# Approximate values from a learned model for real and hypothetical materials

[ML-r2SCAN+rVV10] interface between CuPd(110) and ZnF2(110) (remark: this method failed a lab check): adhesion work (no more than twice the surface energy of the metal) = 0.75 J/m2
[ML-r2SCAN+rVV10] interface between Y(0001) and zinc blende-type SiC(110) (remark: this method failed a lab check): adhesion work (no more than twice the surface energy of the metal) = 2.39 J/m2
[ML-r2SCAN+rVV10] interface between Pt3Sn(111) and TeO2(101) (remark: this method failed a lab check): adhesion work (no more than twice the surface energy of the metal) = 0.76 J/m2
[ML-r2SCAN+rVV10] Ga(010) on VC(110) (rock salt structure) (remark: this method failed a lab check): adhesion work (no more than twice the surface energy of the metal) = 2.66 J/m2
[ML-r2SCAN+rVV10] interface between Pb(001) and CaF2(111) (remark: this method failed a lab check): adhesion work (no more than twice the surface energy of the metal) = 0.252 J/m2
[ML-r2SCAN+rVV10] interface between Pt(111) and NiSi(210) (remark: this method failed a lab check): adhesion work (no more than twice the surface energy of the metal) = 4.11 J/m2
[ML-r2SCAN+rVV10] interface between Li(110) and TaB(111) (remark: this method failed a lab check): adhesion work (no more than twice the surface energy of the metal) = 1.08 J/m2
[ML-r2SCAN+rVV10] RuAl(110) on W2B(101) (CuAl2 structure) (remark: this method failed a lab check): adhesion work (no more than twice the surface energy of the metal) = 4.87 J/m2
[ML-r2SCAN+rVV10] Cr(110) on IrO2(100) (rutile structure) (remark: this method failed a lab check): adhesion work (no more than twice the surface energy of the metal) = 4.75 J/m2
[ML-r2SCAN+rVV10] interface between Ni(001) and NbB(010) (remark: this method failed a lab check): adhesion work (no more than twice the surface energy of the metal) = 4.84 J/m2
[ML-r2SCAN+rVV10] interface between Al3Sc(111) and α-cristobalite-type SiO2(111) (remark: this method failed a lab check): adhesion work (no more than twice the surface energy of the metal) = 0.73 J/m2
[ML-r2SCAN+rVV10] NiAl(110) on BaWO4(101) (scheelite structure) (remark: this method failed a lab check): adhesion work (no more than twice the surface energy of the metal) = 0.52 J/m2
[ML-r2SCAN+rVV10] interface between Zn(0001) and Y2Si2O7(111) (remark: this method failed a lab check): adhesion work (no more than twice the surface energy of the metal) = 0.55 J/m2
[ML-r2SCAN+rVV10] Ru(0001) on MoO2(−101) (tugarinovite structure) (remark: this method failed a lab check): adhesion work (no more than twice the surface energy of the metal) = 2.27 J/m2
[ML-r2SCAN+rVV10] interface between Pd(111) and LaB6(111) (remark: this method failed a lab check): adhesion work (no more than twice the surface energy of the metal) = 2.97 J/m2
[ML-r2SCAN+rVV10] interface between CoAl(110) and Mg-terminated KMgF3(001) (remark: this method failed a lab check): adhesion work (no more than twice the surface energy of the metal) = 0.478 J/m2
[ML-r2SCAN+rVV10] Mo(110) on YPO4(100) (zircon structure) (remark: this method failed a lab check): adhesion work (no more than twice the surface energy of the metal) = 1.07 J/m2
[ML-r2SCAN+rVV10] interface between RuAl(110) and PtSi(011) (remark: this method failed a lab check): adhesion work (no more than twice the surface energy of the metal) = 3.22 J/m2
[ML-r2SCAN+rVV10] interface between W(110) and LaPO4(001) (remark: this method failed a lab check): adhesion work (no more than twice the surface energy of the metal) = 1.14 J/m2
[ML-r2SCAN+rVV10] Fe(110) on Ga2O3(010) (β-gallia structure) (remark: this method failed a lab check): adhesion work (no more than twice the surface energy of the metal) = 2.68 J/m2
[ML-r2SCAN+rVV10] interface between K(110) and VB(111) (remark: this method failed a lab check): adhesion work (no more than twice the surface energy of the metal) = 0.262 J/m2
[ML-r2SCAN+rVV10] interface between Ir(111) and ZrSi(210) (remark: this method failed a lab check): adhesion work (no more than twice the surface energy of the metal) = 4.48 J/m2
[ML-r2SCAN+rVV10] interface between Ag(001) and B-terminated TiB2(0001) (remark: this method failed a lab check): adhesion work (no more than twice the surface energy of the metal) = 2.66 J/m2
[ML-r2SCAN+rVV10] Ir(001) on Mo2N(001) (anti-anatase structure) (remark: this method failed a lab check): adhesion work (no more than twice the surface energy of the metal) = 4.77 J/m2
[ML-r2SCAN+rVV10] interface between Ag(111) and NaF(001) (remark: this method failed a lab check): adhesion work (no more than twice the surface energy of the metal) = 0.358 J/m2
[ML-r2SCAN+rVV10] Ru(0001) on HfGeO4(001) (scheelite structure) (remark: this method failed a lab check): adhesion work (no more than twice the surface energy of the metal) = 1.66 J/m2
[ML-r2SCAN+rVV10] Pb(111) on Mo2N(100) (anti-anatase structure) (remark: this method failed a lab check): adhesion work (no more than twice the surface energy of the metal) = 0.93 J/m2
[ML-r2SCAN+rVV10] CuZn(110) on TiC(001) (rock salt structure) (remark: this method failed a lab check): adhesion work (no more than twice the surface energy of the metal) = 2.17 J/m2
[ML-r2SCAN+rVV10] interface between Au(001) and WO3(−101) (remark: this method failed a lab check): adhesion work (no more than twice the surface energy of the metal) = 0.471 J/m2
[ML-r2SCAN+rVV10] interface between Ag(111) and Ta2C(01−12) (remark: this method failed a lab check): adhesion work (no more than twice the surface energy of the metal) = 2.50 J/m2
[ML-r2SCAN+rVV10] In(101) on Si-ended W5Si3(110) (W5Si3 structure) (remark: this method failed a lab check): adhesion work (no more than twice the surface energy of the metal) = 1.02 J/m2
[ML-r2SCAN+rVV10] Pb(111) on Zr-ended Zr2SnC(0001) (211 MAX structure) (remark: this method failed a lab check): adhesion work (no more than twice the surface energy of the metal) = 0.93 J/m2